# Estimates from a network trained on simulations (not first-principles results)

Ge2Ta2O7 (C2/c, monoclinic) by ML-r²SCAN+U (remark: without LO-TO splitting) -> highest phonon wavenumber at q = 0 (without LO–TO splitting) 938 cm-1
ZrO2 with a Ru3Be metal gate by ML-r²SCAN (remark: a learned potential made the glass) -> work per unit area to separate the interface without relaxation 2.51 J/m^2
Ge7S12F4 (P-4, tetragonal), Sb replacing Ge (Sb(Ge)) by ML-r²SCAN with HSE06 band edges (remark: further charges may be stable) -> ε(+/0) − Ev 1.85 eV
R-3c Cr2O3(0001) on Fd-3m ZnAl2O4(110) by ML-r²SCAN+rVV10 with HSE06 band edges -> valence band offset of Cr2O3 with respect to ZnAl2O4 1.04 eV
Hf3Ni4Ga4 (Immm, orthorhombic), (001) slab by ML-r²SCAN -> electron work function 4.26 eV
Al4BeO7 (Pmn21, orthorhombic) by ML-r²SCAN (remark: without LO-TO splitting) -> highest phonon wavenumber at q = 0 (without LO–TO splitting) 1043 cm-1
Gd5La3O12 (I212121, orthorhombic), (011) slab by ML-r²SCAN -> surface energy per unit area 1.13 J/m^2
Ca2BaTeO6 (P21/c, monoclinic), (10-1) slab by ML-r²SCAN -> ionization potential 5.15 eV
Te2O3F2 (P-1, triclinic), N replacing Te (N(Te)), at the chemical potential limit most favorable to the defect by ML-r²SCAN+rVV10 with HSE06 band edges (remark: further charges may be stable) -> energy of defect formation with the Fermi level at the gap centre 3.62 eV
Li3Y2InF12 (C2/c, monoclinic), neutral missing Y atom (v(Y)), μ_Y at the Y-rich limit by ML-r²SCAN -> defect formation enthalpy ΔHf 16.49 eV
LiAgCdSnSe4 (I-4) by ML-r²SCAN (remark: without LO-TO splitting) -> highest phonon wavenumber at q = 0 (without LO–TO splitting) 317 cm-1
amorphous Ga0.8Nd0.2O1.5 on 4H-SiC by ML-r²SCAN with hybrid band edges (remark: a learned potential made the glass; this method failed a lab check; 4f levels left out) -> electron injection barrier -0.59 eV
Bi2BaO4 (P4/ncc), (001) surface by ML-r²SCAN -> ionization potential 4.55 eV
Cu(111)/MoS2 monolayer by ML-r²SCAN+rVV10 -> energy per unit area to separate the interface into unrelaxed slabs 1.00 J/m^2
Cu2NiZn3 (Immm, orthorhombic), (132) slab by ML-r²SCAN -> surface energy per unit area 1.38 J/m^2
Si0.65625Ge0.21875Sn0.125/Si0.5Ge0.5 heterojunction grown on Si0.75Ge0.25(001) by ML-HSE06 with spin–orbit coupling (remark: this method failed a lab check) -> conduction band offset of Si0.5Ge0.5 with respect to Si0.65625Ge0.21875Sn0.125 0.13 eV